Output of a DFT surrogate (not simulated directly):

We ran ML-HSE06 on the (11-20) surface of MnS [P6_3mc] (from the bulk band edges) and found that its VBM depth below vacuum is 6.82 eV.

When an InP/In0.3125Al0.6875As0.375P0.625 heterostructure, coherently strained to (110)-oriented GaAs is calculated with ML-HSE06+SOC (remark: this method failed a lab check), the band offset VBM(InP) − VBM(In0.3125Al0.6875As0.375P0.625) is 0.36 eV.

We ran ML-HSE06 on Sr_Ag in AgGa2AsSe2 [I-4m2] (remark: further charges may be stable) and found that its charge-state transition level (+/0) referenced to the VBM is 0.91 eV.

When Ba2AgGe [P2_1/m] is calculated with ML-r²SCAN, the bulk modulus B0 is 27.0 GPa.

We ran ML-HSE06+SOC on ZnS0.125Se0.875/Hg0.0625Mg0.9375S on GaAs(001) (remark: this method failed a lab check) and found that its band offset CBM(Hg0.0625Mg0.9375S) − CBM(ZnS0.125Se0.875) is 0.12 eV.

We ran ML-r2SCAN+rVV10 on glassy Ge0.06Te0.5Se0.44 (remark: a learned potential made the glass) and found that its Young's modulus is 16.8 GPa.

We ran ML-r2SCAN+rVV10 on Cu(111) on La2SiO5(100) (X1 oxyorthosilicate structure) (remark: this method failed a lab check) and found that its reversible work per unit area to separate the interface into two free surfaces is 0.91 J/m².

We ran ML-r2SCAN+rVV10 with HSE06 band edges on 4H SiC(10-10) with a NdZn(100) [Pm-3m] overlayer (remark: this method failed a lab check; 4f levels left out) and found that its ΦBn is 1.74 eV.

When a neutral O vacancy in NaLaPdO3 [C2/m] (O-rich) is calculated with ML-r²SCAN, the E_form is 2.72 eV.

We ran ML-r²SCAN on the (010) surface of AuSi [Pnma] and found that its E_surf is 0.75 J/m².

When Hf4Cr5Rh [R-3m] is calculated with ML-r²SCAN, the formation enthalpy is -0.08 eV per atom.

When Ca2Pd2Al [Immm] is calculated with ML-r²SCAN, the elastic shear modulus is 29.5 GPa.

We ran ML-r2SCAN+rVV10 on a learned potential's paths on In migration by the interstitial mechanism in Mg6In3Bi4Sb3 [F-43m] (charge: 3, path: the easiest) and found that its E_mig is 0.56 eV.

We ran ML-r²SCAN on glassy Si0.07S0.93 (remark: a learned potential made the glass) and found that its zero-frequency dielectric constant is 4.53.

When GeTe(100) [Fm-3m] with a WP2(010) [Cmc2_1] overlayer is calculated with ML-r2SCAN+rVV10 with HSE06 band edges (remark: this method failed a lab check), the ΦBn is 0.42 eV.

We ran ML-r2SCAN+rVV10 on amorphous In53La33Al14 oxide (remark: a learned potential made the glass) and found that its volumetric mass density is 6.19 g/cm^3.

We ran ML-r²SCAN on Ho6Al6As4Ir2O29 [P4/nmm] and found that its mh is 4.8 m0.

When the (11-1) surface of RuMo5 [C2/m] is calculated with ML-r²SCAN, the E_surf is 3.11 J/m².

When glassy Si0.79Zr0.15Ca0.06O1.94 is calculated with ML-r2SCAN+rVV10 (remark: a learned potential made the glass), the Young's modulus is 67 GPa.

We ran ML-r²SCAN on V_Ca^× in CaO [Fm-3m] (Ca-rich) and found that its E_form is 9.25 eV.

When the single-layer MoSe2/Ag(110) interface is calculated with ML-r2SCAN+rVV10 with HSE06 band edges (remark: this method failed a lab check), the ΦBn is 0.44 eV.

We ran ML-r²SCAN on Al2GeO5 [Pnnm] and found that its bulk modulus B0 is 144 GPa.

We ran ML-r2SCAN+rVV10 on Ge2O3 [R-3] and found that its isotopically pure average lattice thermal conductivity at 300 K (r2SCAN, BTE) is 28.6 W/m·K.

We ran ML-r2SCAN+rVV10 on the (104) surface of MgTaO4 [P-1] and found that its VBM depth below vacuum is 6.77 eV.

When CsCd(SCN)3 [P2_1/c] is calculated with ML-r²SCAN, the bulk modulus B0 is 11.5 GPa.

When a-ZrO2 covered by crystalline ZrC is calculated with ML-r²SCAN (remark: a learned potential made the glass), the unrelaxed work of separation is 2.08 J/m².

When glassy LaYOxNy (La:Y = 64:36, O:N = 62:38) is calculated with ML-r2SCAN+rVV10 (remark: a learned potential made the glass), the E_form is -2.76 eV per atom.

When C13H21BrN2O [P-1] is calculated with ML-r2SCAN+rVV10, the formation enthalpy is -0.19 eV per atom.

We ran ML-r2SCAN+rVV10 with HSE06 band edges on TaBO4(110) [I4_1/amd] grown on CdGeAs2(110) [I-42d] and found that its band offset VBM(TaBO4) − VBM(CdGeAs2) is -3.87 eV.

We ran ML-r²SCAN on ZrB2 on CdZnTe2(001) and found that its interfacial energy is 1.63 J/m².

We ran ML-r²SCAN on BeGa2Se4 [I-42m] and found that its electron band mass is 0.191 m0.

We ran ML-r²SCAN on TaB2/ZnS(110) and found that its interfacial energy is 0.95 J/m².